Estimated by a model fitted to DFT

ML-predicted r²SCAN+rVV10 gives body-centered tetragonal In (110)/trigonal BaMg2Sb2 (10-11) (remark: this method failed a lab check: work of separation) a work of separation of 0.6 J/m².